Surrogate-model predictions

4H-SiC (P63mc), O on C's site next to Zn on C's site / ML-estimated DFT-HSE06 / pair binding energy (neutral defects, positive means attraction) 4.06 eV
monoclinic HfO2 (P21/c), Y on Hf's site next to interstitial N / ML-estimated DFT-HSE06 / pair binding energy (Y_Hf′ + N_i′′′ ⇌ (Y_Hf–N_i)′′′′, positive means attraction) -0.35 eV